Wherever a method is named below, the value is a machine-learned estimate of what it would give, not a calculation or measurement. Some random noise has been added.

Property: binding energy (energy cost of separating the pair) for neutral pair from neutral constituents; system: a pair made of a C interstitial defect and a S interstitial defect in zinc-blende Si<sub>0.5</sub>Ge<sub>0.5</sub> (alloy in an ordered configuration); surrogate DFT-HSE06 value: 2.2 eV.
If you need the binding energy (positive if they attract) (between neutral defects) for the aluminum–lithium complex (Al$_{\mathrm{W}}$–Li$_{\mathrm{W}}$) in tungstenite (WS$_2$) (P6$_3$/mmc), surrogate DFT-HSE06 gives 0.34 eV.
For the Ru (0001)/TiSi₂ (010) (C54 type) boundary decorated with 12.3 C atoms per square nanometre (remark: not checked against measurements), we find the surrogate DFT-r2SCAN relaxed work of separation to be 2.8 J m⁻².
The table lists the surrogate DFT-HSE06 E_bind (positive means attraction) for neutral pair from neutral constituents for a Fe interstitial defect paired with a Fe interstitial defect (Fe_i–Fe_i) in α-germanium as 1.6 eV.
For reference, the surrogate DFT-r2SCAN relaxed work of separation (cost per unit area of detaching the film, with the impurity on the more favourable face) for the Zn (0001)/SiO₂ (100) (rutile type) junction incorporating 1.1e15 atoms/cm² of S (remark: not checked against measurements) is about 0.34 J m⁻².
Question: For a Sc–Ag defect pair (Sc$_{\mathrm{i}}$–Ag$_{\mathrm{Ti}}$) in rutile (TiO$_{2}$), what is the binding energy (neutral pair from neutral constituents, isolated defects minus complex) in surrogate DFT-HSE06? Answer: 4.7 eV.
The surrogate DFT-r2SCAN value of the best-site segregation energy (interface minus semiconductor interior) for an interstitial Mn atom at the plane of contact between HfRu and Si (110) (remark: an idealized interface) is -2.9 eV.
What does surrogate r2SCAN+rVV10 give for the relaxed work of separation (impurity left on the energetically preferred surface) of Ag (111) in contact with sinoite-type Si₂N₂O (010) across an interface containing Zr at 8.1 atoms per nm² (remark: this method failed its lab check)? 2.4 J m⁻².
Note that the surrogate DFT-HSE06 binding energy (> 0 is attractive) for neutral defects for a Bi–Zn defect pair (Bi_O–Zn_i) in rutile (titanium(IV) oxide) is 0.1 eV.
For a system consisting of the (B(Ge)–Au(Ge)) defect complex in zinc-blende Si0.5Ge0.5 (ordered alloy phase), the surrogate DFT-HSE06 binding energy (neutral defects, energy released on pairing) is 0.5 eV.
With the surrogate DFT-r2SCAN functional, the interfacial dopant segregation energy for an interstitial Cr atom at the interface of ScPt (relaxed from COD 1523662) on Si (111) (remark: an idealized interface) works out to -1.76 eV.
The pair binding energy for neutral pair from neutral constituents (positive = bound) for an Y–Bi defect pair (YSi–BiSi) in diamond cubic silicon (Fd3̄m, cubic), according to surrogate DFT-HSE06, is 2.3 eV.
The surrogate DFT-r2SCAN best-site segregation energy (interface minus semiconductor interior) for H at an interstitial site in the interfacial region of Y₀.₈Al₀.₂O₁.₅/Si (001) (remark: an idealized interface; a learned potential made the glass) is about -1.0 eV.
The surrogate DFT-HSE06 prediction for the binding energy (positive if they attract) (between neutral defects) of the Li_Ge–Nbᵢ center in zinc blende Si₀.₅Ge₀.₅ (ordered mixed crystal) is about 2.66 eV.
The surrogate DFT-r2SCAN number for the relaxed separation work of Tl (0001)/Ti-terminated 211 MAX-type Ti₂AlN (0001) with Cl at an areal density of 11.1 nm^-2 between film and substrate (remark: not checked against measurements) is about 0.19 J m⁻².
The predicted binding energy (positive if they attract) (between neutral defects) for a Se-on-Te substitution complexed with a N-on-Te substitution in Cd1 Te1, using surrogate DFT-HSE06, is 0.76 eV.
With surrogate DFT-HSE06, the Eb (neutral defects, positive if bound) for Al_Ge–Cᵢ in zinc blende GeSi (F4̄3m, cubic, ordered alloy) is about 1.3 eV.
